Machine-learning estimates, not calculations

surrogate r2SCAN+rVV10 run on Rh2S3 (001) on KHoS2 (10-14) finished: work of separation per unit area = 0.75 J m-2